Ag3ZrMg8 (space group Cc) was studied in ML-DFT (r2SCAN), where its enthalpy of formation equals -0.08 eV/atom. The (20-1) surface of Sr2Ca3Fe5Ir5C10 (space group Cm) was studied in ML-DFT (r2SCAN), where its workfunction equals 2.94 eV. Within ML-DFT (r2SCAN), Ca3LaO4 (111) (space group Pm-3m) is found to have a workfunction of 3.00 eV. Within ML-DD-RSH-CAM, a vacant sodium site (Va_{Na}) in NaAlPo2 (space group I-42d) (remark: further charges may be stable) is found to have a transition level ε(−/0) measured from the VBM of 0.19 eV. Within ML-DFT (r2SCAN), the GaSb (110)–HfN interface is found to have an interfacial energy σ of 1.21 J m-2. A magnesium substitutional on chromium (Mg_{Cr}) in NaCr3S5 (space group C2/m) (growth conditions most conducive to defect formation) was studied in ML-r²SCAN with HSE06 band edges (remark: further charges may be stable), where its formation energy with the Fermi level at midgap equals 0.42 eV. Within ML-DFT (r2SCAN), the Cu(Bi) alloy at 900 K is found to have a GB segregation free energy of -1.00 eV. Within ML-DFT (r2SCAN), CaZn4Sn2 (100) (space group I4/mcm) is found to have a surface energy γ of 0.62 J m-2. Within ML-DFT (r2SCAN), DyNi3Al9 (10-10) (space group R32) is found to have a surface energy γ of 1.75 J m-2. Within ML-HSE06+SOC, the GaN/Zn0.625Mg0.375O heterojunction on ZnO(10−10) (remark: this method failed a lab check) is found to have a conduction-band offset (Mg0.375Zn0.625O minus GaN) of 0.17 eV. the Bi0.5La0.5InO3/La0.5Bi0.5In0.5Lu0.5O3 heterojunction on Ba0.5Pb0.5ZrO3(001) was studied in an ML model of a dielectric-dependent hybrid+SOC (remark: this method failed a lab check), where its valence-band offset (La0.5Bi0.5InO3 minus La0.5Bi0.5In0.5Lu0.5O3) equals -0.05 eV. NbTl on amorphous ZrO2 was studied in ML-DFT (r2SCAN) (remark: a learned potential made the glass; this method failed a lab check), where its WF_eff equals 4.03 eV.